Estimated by a model fitted to DFT

1. orthorhombic Nb₂C(100)/rhombohedral Zr₃O(101̄1): ML-predicted r2SCAN+rVV10 interfacial work of separation 4.6 J/m²
2. LaInO₃(100) with an AgMg(110) overlayer: ML-predicted r2SCAN+rVV10 (remark: this method failed a lab check: a work of adhesion's change between two substrates) interfacial work of separation 1.6 J/m²
3. C2/m CuAl(001) on P63/mmc LiNbO2(0001): ML-predicted r2SCAN+rVV10 (remark: this method failed a lab check: work of separation) interfacial work of separation 1 J/m²
4. Fm-3m LuS(100) on Im-3m W(110): ML-predicted r2SCAN+rVV10 interfacial work of separation 2.4 J/m²